Estimates for ideal, clean interfaces

Q: What does ML-estimated r²SCAN+rVV10 give for the hexagonal ZrTe(10-11)/tetragonal Ba2Nb5O9(001) interface?
A: The W_sep is 1.7 J/m2.